Within an ML model of a dielectric-dependent hybrid with spin–orbit coupling, β-Al1.25Ga0.75O3/β-Ga2O3 on β-Ga2O3(−201) (remark: this method failed a lab check) is found to have a ΔE_v (β-Al1.25Ga0.75O3 relative to β-Ga2O3) of -0.3 eV.

the SrSn0.25Ti0.75O3/Ba0.5Sr0.5Hf0.25Sn0.75O3 heterojunction (substrate: PbSnO3(001)) was studied in an ML model of a dielectric-dependent hybrid with spin–orbit coupling (remark: this method failed a lab check), where its ΔE_v (SrSn0.25Ti0.75O3 relative to Ba0.5Sr0.5Hf0.25Sn0.75O3) equals 0.7 eV.

the lead titanate/SrZr0.75Ti0.25O3 heterojunction (substrate: PbZr0.75Ti0.25O3(001)) was studied in an ML model of a dielectric-dependent hybrid with spin–orbit coupling (remark: this method failed a lab check), where its ΔE_v (PbTiO3 relative to SrZr0.75Ti0.25O3) equals 1.3 eV.

Within an ML model of a dielectric-dependent hybrid with spin–orbit coupling, the calcium hafnate/BiGaO3 heterojunction (substrate: SrTiO3(001)) (remark: this method failed a lab check) is found to have a ΔE_v (CaHfO3 relative to BiGaO3) of -1.3 eV.

Within an ML model of a dielectric-dependent hybrid with spin–orbit coupling, the silver tantalate/CaZr0.75Sn0.25O3 heterojunction (substrate: LaGaO3(001)) (remark: this method failed a lab check) is found to have a ΔE_v (AgTaO3 relative to CaZr0.75Sn0.25O3) of 1.2 eV.

Within an ML model of a dielectric-dependent hybrid with spin–orbit coupling, the Ba0.5Pb0.5ZrO3/Sr0.5Pb0.5HfO3 heterojunction (substrate: KTa0.5Nb0.5O3(001)) (remark: this method failed a lab check) is found to have a ΔE_v (Ba0.5Pb0.5ZrO3 relative to Sr0.5Pb0.5HfO3) of 0.0 eV.

Within an ML model of a dielectric-dependent hybrid with spin–orbit coupling, the β-(Al0.375Ga0.625)2O3/β-Al0.5In0.5GaO3 heterojunction (substrate: β-Al1.25Ga0.75O3(010)) (remark: this method failed a lab check) is found to have a ΔE_v (β-Al0.75Ga1.25O3 relative to β-Al0.5In0.5GaO3) of -0.3 eV.

Within an ML model of a dielectric-dependent hybrid with spin–orbit coupling, the β-Al0.25In0.25Ga1.5O3/β-(Al0.75In0.25)2O3 heterojunction (substrate: β-Al1.25In0.5Ga0.25O3(010)) (remark: this method failed a lab check) is found to have a ΔE_v (β-Al0.25In0.25Ga1.5O3 relative to β-Al1.5In0.5O3) of 0.3 eV.

Within an ML model of a dielectric-dependent hybrid with spin–orbit coupling, La0.5Bi0.5Ga0.75In0.25O3/K0.5Ag0.5TaO3 on Na0.5Ag0.5SbO3(001) (remark: this method failed a lab check) is found to have a ΔE_v (La0.5Bi0.5Ga0.75In0.25O3 relative to K0.5Ag0.5TaO3) of 0.5 eV.

the Ca0.5Pb0.5Hf0.25Sn0.75O3/barium titanate heterojunction (substrate: SrZr0.5Hf0.5O3(001)) was studied in an ML model of a dielectric-dependent hybrid with spin–orbit coupling (remark: this method failed a lab check), where its ΔE_v (Ca0.5Pb0.5Hf0.25Sn0.75O3 relative to BaTiO3) equals 0.3 eV.

the barium stannate/BaSn0.5Ge0.5O3 heterojunction (substrate: GdScO3(001)) was studied in an ML model of a dielectric-dependent hybrid with spin–orbit coupling (remark: this method failed a lab check), where its ΔE_v (BaSnO3 relative to BaSn0.5Ge0.5O3) equals -0.5 eV.

LaAl0.5Sc0.5O3/NaSbO3 on PrScO3(001) was studied in an ML model of a dielectric-dependent hybrid with spin–orbit coupling (remark: this method failed a lab check), where its ΔE_v (LaAl0.5Sc0.5O3 relative to NaSbO3) equals 0.4 eV.

Within an ML model of a dielectric-dependent hybrid with spin–orbit coupling, KTa0.5Nb0.5O3/PbTiO3 on KTaO3(001) (remark: this method failed a lab check) is found to have a ΔE_v (KTa0.5Nb0.5O3 relative to PbTiO3) of -1.1 eV.

Within an ML model of a dielectric-dependent hybrid with spin–orbit coupling, KTaO3/K0.5Na0.5TaO3 on CaTiO3(001) (remark: this method failed a lab check) is found to have a ΔE_v (KTaO3 relative to K0.5Na0.5TaO3) of 0.0 eV.

Within an ML model of a dielectric-dependent hybrid with spin–orbit coupling, the La0.5Y0.5Al0.5Sc0.5O3/sodium niobate heterojunction (substrate: SrTiO3(001)) (remark: this method failed a lab check) is found to have a ΔE_v (La0.5Y0.5Al0.5Sc0.5O3 relative to NaNbO3) of 0.0 eV.

the β-Al0.25In0.25Ga1.5O3/β-(Al0.375Ga0.625)2O3 heterojunction (substrate: β-Al1.25Ga0.75O3(010)) was studied in an ML model of a dielectric-dependent hybrid with spin–orbit coupling (remark: this method failed a lab check), where its ΔE_v (β-Al0.25In0.25Ga1.5O3 relative to β-Al0.75Ga1.25O3) equals 0.1 eV.

the K0.5Ag0.5NbO3/lead metastannate heterojunction (substrate: Ba0.5Ca0.5Hf0.5Ti0.5O3(001)) was studied in an ML model of a dielectric-dependent hybrid with spin–orbit coupling (remark: this method failed a lab check), where its ΔE_v (K0.5Ag0.5NbO3 relative to PbSnO3) equals -0.1 eV.

Within an ML model of a dielectric-dependent hybrid with spin–orbit coupling, the potassium tantalate/Ba0.5Ca0.5HfO3 heterojunction (substrate: SrTiO3(001)) (remark: this method failed a lab check) is found to have a ΔE_v (KTaO3 relative to Ba0.5Ca0.5HfO3) of 0.0 eV.

Within an ML model of a dielectric-dependent hybrid with spin–orbit coupling, LaAl0.5Y0.5O3/LaScO3 on SrTiO3(001) (remark: this method failed a lab check) is found to have a ΔE_v (LaAl0.5Y0.5O3 relative to LaScO3) of -0.2 eV.

the lanthanum gallate/BiAlO3 heterojunction (substrate: Ba0.5Sr0.5TiO3(001)) was studied in an ML model of a dielectric-dependent hybrid with spin–orbit coupling (remark: this method failed a lab check), where its ΔE_v (LaGaO3 relative to BiAlO3) equals -0.7 eV.

Ba0.5Sr0.5TiO3/LaScO3 on KSbO3(001) was studied in an ML model of a dielectric-dependent hybrid with spin–orbit coupling (remark: this method failed a lab check), where its ΔE_v (Ba0.5Sr0.5TiO3 relative to LaScO3) equals 0.2 eV.

Within an ML model of a dielectric-dependent hybrid with spin–orbit coupling, the β-(Lu0.625Ga0.375)2O3/β-(In0.125Ga0.875)2O3 heterojunction (substrate: β-Al1.5In0.25Ga0.25O3(010)) (remark: this method failed a lab check) is found to have a ΔE_v (β-Lu1.25Ga0.75O3 relative to β-In0.25Ga1.75O3) of 0.5 eV.

Within an ML model of a dielectric-dependent hybrid with spin–orbit coupling, β-Al0.25Ga1.75O3/β-Al0.25In0.5Ga1.25O3 on β-Al0.25In0.25Ga1.5O3(−201) (remark: this method failed a lab check) is found to have a ΔE_v (β-Al0.25Ga1.75O3 relative to β-Al0.25In0.5Ga1.25O3) of -0.3 eV.

BaHf0.75Ti0.25O3/LaLu0.75Y0.25O3 on BaSn0.75Ge0.25O3(001) was studied in an ML model of a dielectric-dependent hybrid with spin–orbit coupling (remark: this method failed a lab check), where its ΔE_v (BaHf0.75Ti0.25O3 relative to LaLu0.75Y0.25O3) equals -0.6 eV.

the β-(In0.25Ga0.75)2O3/β-Al0.75In0.25GaO3 heterojunction (substrate: β-Ga2O3(010)) was studied in an ML model of a dielectric-dependent hybrid with spin–orbit coupling (remark: this method failed a lab check), where its ΔE_v (β-In0.5Ga1.5O3 relative to β-Al0.75In0.25GaO3) equals 0.0 eV.

the La0.5Bi0.5InO3/strontium zirconate heterojunction (substrate: SrSnO3(001)) was studied in an ML model of a dielectric-dependent hybrid with spin–orbit coupling (remark: this method failed a lab check), where its ΔE_v (La0.5Bi0.5InO3 relative to SrZrO3) equals 1.2 eV.

the K0.5Na0.5TaO3/strontium zirconate heterojunction (substrate: PrAlS3(001)) was studied in an ML model of a dielectric-dependent hybrid with spin–orbit coupling (remark: this method failed a lab check), where its ΔE_v (K0.5Na0.5TaO3 relative to SrZrO3) equals 0.1 eV.

the β-AlIn0.5Ga0.5O3/β-AlIn0.25Ga0.75O3 heterojunction (substrate: β-Al0.25Ga1.75O3(010)) was studied in an ML model of a dielectric-dependent hybrid with spin–orbit coupling (remark: this method failed a lab check), where its ΔE_v (β-AlIn0.5Ga0.5O3 relative to β-AlIn0.25Ga0.75O3) equals 0.0 eV.

Within an ML model of a dielectric-dependent hybrid with spin–orbit coupling, the β-Al0.25In0.25Ga1.5O3/β-Al1.5In0.25Ga0.25O3 heterojunction (substrate: β-Al0.25Ga1.75O3(001)) (remark: this method failed a lab check) is found to have a ΔE_v (β-Al0.25In0.25Ga1.5O3 relative to β-Al1.5In0.25Ga0.25O3) of 0.3 eV.

the β-(In0.25Ga0.75)2O3/β-Al0.25In0.5Ga1.25O3 heterojunction (substrate: β-In0.25Ga1.75O3(010)) was studied in an ML model of a dielectric-dependent hybrid with spin–orbit coupling (remark: this method failed a lab check), where its ΔE_v (β-In0.5Ga1.5O3 relative to β-Al0.25In0.5Ga1.25O3) equals -0.1 eV.

β-Ga2O3/β-Al1.25In0.5Ga0.25O3 on β-AlGaO3(010) was studied in an ML model of a dielectric-dependent hybrid with spin–orbit coupling (remark: this method failed a lab check), where its ΔE_v (β-Ga2O3 relative to β-Al1.25In0.5Ga0.25O3) equals 0.1 eV.

Within an ML model of a dielectric-dependent hybrid with spin–orbit coupling, the strontium germanate/barium zirconate heterojunction (substrate: KNbO3(001)) (remark: this method failed a lab check) is found to have a ΔE_v (SrGeO3 relative to BaZrO3) of 0.4 eV.